At the ML-r²SCAN+U level, TaInCu2Si2O10 [P-1] shows an estimated bandgap energy of 2.41 eV. According to ML-r²SCAN+rVV10, the (010) surface of Cs8K7Th7PbBr45 [Pmn21] has an E_surf of 0.19 J/m2. According to ML-r²SCAN+rVV10, Cr(110) on NbN(001) (rock salt structure) (remark: this method failed a lab check) has an ideal work of separation (W_sep) of 2.86 J/m2. According to ML-r²SCAN+rVV10, RuBr3 [Pmmn] has a hole effective mass mh* of 3.9 m₀.